Learned estimates of DFT results for known or invented materials

With ML-r2SCAN meta-GGA, we obtain for CsCuHfS3 in Cmc21 a stiffness coefficient c12 of 16 GPa.